# Values estimated by a neural network for possibly hypothetical materials (not calculations)

Task: estimate the ML-DFT-r2SCAN result for Mn2Co11Pt7 in P-1.
Answer: optical reflectivity R at 650 nm 64 %

Task: estimate the ML-r²SCAN+rVV10 and HSE06 result for Na$_2$TcI$_6$ in P2$_1$/c.
Answer: electronic polarisability 42 Å³ per formula unit